According to ML-PBE0, BeO5Zn4 in #82 has an electronic permittivity of 3.56.
At the ML-DFT-r2SCAN level, La2O5PtSr in #127 shows an electronic permittivity of 5.22.
According to ML-r2SCAN and r2SCAN+rVV10, Cd2Si2Sb3P in C2 has an electronic permittivity of 13.2.
According to ML-DFT-HSE06, BF3OSr in #14 has an electronic permittivity of 2.28.
At the ML-DFT-HSE06 level, Br3CsMg in #194 shows an electronic permittivity of 3.00.
At the ML-DFT-HSE06 level, Ba2O3Sr in #11 shows an electronic permittivity of 3.61.
According to ML-DFT-r2SCAN, BiHf2NdO7 in #9 has an electronic permittivity of 4.81.
At the ML-DFT-HSE06 level, NbF3·2H2O in #14 shows an electronic permittivity of 2.45.
At the ML-HSE06, on the structure from r2SCAN+U level, KMg2MnMo3O11 in #146 shows an electronic permittivity of 4.50.
According to ML-r2SCAN and r2SCAN+rVV10, BaSnTe2 in #14 has an electronic permittivity of 9.1.
According to ML-r2SCANh, LaO3Y in #148 has an electronic permittivity of 3.80.
At the ML-DFT-r2SCAN level, GeP8SiSr8 in #65 shows an electronic permittivity by r2SCAN of 7.59.
At the ML-DFT-HSE06 level, CaYNbCrCO10 in P21 shows an electronic permittivity of 3.47.
At the ML-r2SCAN and r2SCAN+rVV10 level, Ca2Y2Se5 in R-3m shows an electronic permittivity of 5.63.
According to ML-r2SCAN and HSE06, F4KNaO2W in #129 has an electronic permittivity of 2.25.
At the ML-DFT-HSE06 level, CrFeLi2O4 in #119 shows an electronic permittivity of 4.66.
According to ML-DFT-HSE06, GeO16Sn2Ti3Zn4 in #2 has an electronic permittivity of 4.31.
According to ML-DFT-r2SCAN, Ca3OTe2 in #164 has an electronic permittivity of 5.54.
According to ML-HSE06, on the structure from r2SCAN+U, Mg3Na5O10Sc2 in #1 has an electronic permittivity in HSE06 of 3.30.
According to ML-DFT-r2SCAN, LuAgTe2 in C2/m has an electronic permittivity by r2SCAN of 9.5.
According to ML-DFT-HSE06, Au2SeO4 in Pnma has an electronic permittivity of 4.13.
At the ML-DFT-HSE06 level, Sr2Cu2Ge3O10 in Pca21 shows an electronic permittivity of 3.15.
At the ML-r2SCAN and r2SCAN+rVV10 level, Cu2HgIn2S5 in #5 shows an electronic permittivity of 9.9.
According to ML-r2SCAN and HSE06, SrCe2CdS5 in I4/mcm has an electronic permittivity of 5.92.